Predictions of a model fitted to DFT for materials that may not exist.

We ran ML-r2SCAN meta-GGA on amorphous Si47Bi28Ni25 oxide (remark: a learned potential made the glass) and found that its static dielectric constant is 10.
We ran ML-r2SCAN meta-GGA on a-Te0.86Si0.14O2 (remark: a learned potential made the glass) and found that its static dielectric constant is 20.